Crystal & Theory & Remark & Electron barrier [eV] \\
\hline
graphite/single-layer WSSe (S side down) & ML-r2SCAN+rVV10 with HSE06 band edges & this method failed a lab check & 0.49 \\
Cu3Au (111)/single-layer SnO & ML-r2SCAN+rVV10 with HSE06 band edges & this method failed a lab check & 1.48 \\